Machine-learning estimates, not calculations

MoO₂(001) (P4₂/mnm) on LaZn₅(112̄1) (P6/mmm); surrogate r2SCAN+rVV10; work of separation: 2 J/m²
Hf₃Si₂(110) (P4/mbm) on ZrS₃(001) (P2₁/m); surrogate r2SCAN+rVV10 (remark: this method failed a lab check: work of separation); work of separation: 4.4 J/m²
BiGaO₃(001) (Pcca) on AlGaN₂(100) (Pmc2₁) [wurtzite (11-20)]; surrogate r2SCAN+rVV10; work of separation: 2.7 J/m²
Ti₂AlC(0001) (P6₃/mmc) on LaMg₂(110) (Fd3̄m); surrogate r2SCAN+rVV10; work of separation: 2.5 J/m²
Er₂O₂Se(0001) (P3̄m1) on PbSe(111) (Fm3̄m); surrogate r2SCAN+rVV10; work of separation: 0.3 J/m²
As(0001) (R3̄m) on ZnO(0001)A (P6₃mc); surrogate r2SCAN+rVV10 (remark: this method failed a lab check: work of separation); work of separation: 0.7 J/m²
R-3m RbTmO2(0001) on Pnna BiTaO4(010); surrogate r2SCAN+rVV10; work of separation: 0.7 J/m²
TiB(101) (Pnma) on Pr₂O₂Se(011̄1) (P3̄m1); surrogate r2SCAN+rVV10 (remark: this method failed a lab check: work of separation); work of separation: 2.1 J/m²
TiSi₂(111) (Fddd) on SiO₂(001) (P4₁2₁2); surrogate r2SCAN+rVV10 (remark: this method failed a lab check: work of separation); work of separation: 1.9 J/m²
NbAs(101) (I4₁md) on ZrC(100) (Fm3̄m); surrogate r2SCAN+rVV10; work of separation: 2.2 J/m²
W(110) on HfSi2(101) (C49 structure); surrogate r2SCAN+rVV10 (remark: this method has passed no lab check, and failed one on pairs that react); work of separation: 3.9 J/m²
PbSb₂O₆(112̄0) (P3̄1m) on LaAlO₃(110) (Pm3̄m); surrogate r2SCAN+rVV10; work of separation: 2.4 J/m²
NbAu₂(101̄0) (P6/mmm) on Pd(100) (Fm3̄m); surrogate r2SCAN+rVV10; work of separation: 5.4 J/m²
LaCu₂(0001) (P6/mmm) on PdCoO₂(0001) (R3̄m); surrogate r2SCAN+rVV10; work of separation: 5 J/m²
Sr(001) on Mo2C(111) (ζ-Fe2N structure); surrogate r2SCAN+rVV10 (remark: this method has passed no lab check, and failed one on pairs that react); work of separation: 1.9 J/m²
Rb₂Te(110) (Fm3̄m) on SrSnO₃(001) (Pnma); surrogate r2SCAN+rVV10; work of separation: 0.8 J/m²